TiSiO4 (titanium orthosilicate) (#70), oxygen-on-silicon antisite defect (O_Si) | ML-DD-RSH-CAM (remark: further charges may be stable) | (0/-) thermodynamic transition level above the valence band edge: 3.82 eV
CsSr4YAs4 (#10), substitutional nitrogen on the arsenic site (N_As) | ML-r²SCAN+rVV10 with HSE06 band edges (remark: further charges may be stable) | (0/-) thermodynamic transition level above the valence band edge: 1.61 eV
Nb2Ni3S8 (#55), missing nickel atom (v_Ni) | ML-r²SCAN+rVV10 with HSE06 band edges (remark: further charges may be stable) | (0/-) thermodynamic transition level above the valence band edge: 0.55 eV
MgCdSn2P4 (#82), missing phosphorus atom (v_P) | ML-r²SCAN+rVV10 with HSE06 band edges (remark: further charges may be stable) | (0/-) thermodynamic transition level above the valence band edge: 0.96 eV
ScAl15Si8Se8 (#5), missing aluminum atom (v_Al) | ML-DD-RSH-CAM (remark: further charges may be stable) | (0/-) thermodynamic transition level above the valence band edge: 0.87 eV
La2ZnTiO6 (lanthanum zinc titanate) (#14), copper interstitial (Cu_i) | ML-HSE06 (remark: further charges may be stable) | (0/-) thermodynamic transition level above the valence band edge: 4.00 eV
Ba2MoO5 (I4mm), Ag on Ba's site | ML-DD-RSH-CAM (remark: further charges may be stable) | (0/-) thermodynamic transition level above the valence band edge: 2.86 eV
Ag2Ga2Te3S (#5), missing silver atom (v_Ag) | ML-HSE06 (remark: further charges may be stable) | (0/-) thermodynamic transition level above the valence band edge: 0.02 eV
BaSe (barium selenide) (#225), substitutional arsenic on the selenium site (As_Se) | ML-DD-RSH-CAM (remark: further charges may be stable) | (0/-) thermodynamic transition level above the valence band edge: 1.91 eV
TlGdSe2 (#227), selenium interstitial (Se_i) | ML-HSE06 (remark: further charges may be stable) | (0/-) thermodynamic transition level above the valence band edge: 0.85 eV
NdPS (#62), substitutional nitrogen on the sulfur site (N_S) | ML-r²SCAN with HSE06 band edges (remark: further charges may be stable; 4f levels left out) | (0/-) thermodynamic transition level above the valence band edge: 0.38 eV
Y2Sc2Te4SeS (#1), scandium-on-selenium antisite defect (Sc_Se) | ML-DD-RSH-CAM (remark: further charges may be stable) | (0/-) thermodynamic transition level above the valence band edge: 1.24 eV